# Output of a DFT surrogate for known or invented materials (not simulated directly)

With ML-r2SCAN, we obtain for GdTa3O6 (space group P6322) a hole mass of 0.6 m_e. With ML-r²SCAN+rVV10, averaged at 300 K, we obtain for C₄H₁₆As₂N₂O₈ (space group P2₁/c, no. 14) a mean hole mass of 16 mₑ.